| Crystal | Theory | Remark | Result |
|---|---|---|---|
| amorphous Sb47Ti37Y16 oxynitride with 25% N | ML-r2SCAN | a learned potential made the glass | predicted Eg including tail states 2.18 eV |
| non-crystalline S₀.₇₁Ge₀.₂₃Sb₀.₀₆ | ML-HSE06 | a learned potential made the glass | predicted Eg excluding tail states 3.00 eV |
| amorphous As22Te54Se24 | ML-r²SCAN+D3 | a learned potential made the glass | predicted Eg excluding tail states 1.06 eV |
| amorphous Si23Se64S13 | ML-HSE06 | a learned potential made the glass | predicted Eg excluding tail states 2.77 eV |
| non-crystalline Si₀.₅₉Ta₀.₂₇Sr₀.₁₄O₂ | ML-r2SCAN | a learned potential made the glass | predicted Eg including tail states 3.97 eV |
| non-crystalline Se₀.₅₃Te₀.₂₇Si₀.₂ | ML-HSE06 | a learned potential made the glass | predicted Eg excluding tail states 2.02 eV |
| non-crystalline scandium silicon tantalum oxynitride (Sc₀.₅₈Si₀.₂₉Ta₀.₁₃O₀.₉₀₆N₀.₅₇₉) | ML-HSE06 | a learned potential made the glass | predicted Eg including tail states 3.78 eV |
| amorphous Ge29Si14Sb5Te33Se19 | ML-HSE06 | a learned potential made the glass | predicted Eg excluding tail states 1.57 eV |